Estimated by a model fitted to DFT

crystal & space group & case & method & remark & result \\
\hline
In0.5Ga0.5As, with In and Ga in alternate (001) planes (the real alloy is mostly random) & - & nearest-neighbour configuration of C occupying one As site and Hf occupying one Ga site & ML-HSE06 & - & pair binding energy (C_As(-1) + Hf_Ga(+1) → C_As–Hf_Ga(0)) 0.53 eV \\
zircon, ZrSiO4 & - & nearest-neighbour pair of the Na-on-Zr substitution and In at a site normally held by Zr & ML-estimated HSE06 & shallow levels aren't counted & -1/-2 level, VBM-referenced 1.13 eV \\
ZrO2 & P42/nmc & Sn_Zr–V_Zr pair in charge state -4, tetragonal & ML-r2SCAN & - & activation energy for migration 2.97 eV \\
4H-SiC & P63mc & magnesium replacing a silicon atom next to a selenium atom occupying a carbon site & ML-predicted HSE06 & - & neutral-state association energy 5.89 eV \\